* Hf5Sn3 deposited on 3C-SiC(110): ML-r2SCAN interface energy per unit area 1.5 J m⁻²